Calculated results with some random noise added

[approximate HSE06] 4H-SiC [P63mc], As substituting for Si next to interstitial H: transition level below conduction band (+2/0) = 1.75 eV
[approximate HSE06] θ-Al2O3, F on O's site: ε(+1/-1) above the valence band maximum = 6.44 eV
[approximate HSE06] polar orthorhombic HfO2, Hf vacancy and Ti at a site normally held by Hf on neighbouring sites (remark: Ti_Hf–v_Hf(+2) can rearrange into a lower defect; the host may rearrange around Ti_Hf–v_Hf(+2); Ti_Hf–v_Hf can rearrange into a lower defect; the host may rearrange around Ti_Hf(+2); v_Hf(0) can rearrange into a lower defect; the host may rearrange around v_Hf(0); v_Hf can rearrange into a lower defect): binding energy at E_F = the host's own trapped hole's level = 0.77 eV